According to ML-r²SCAN, Ba4N2HBr (space group P-421c) (at 300 K) has a lattice thermal conductivity κ_pure of isotopically pure material of 1.13 W/(m·K).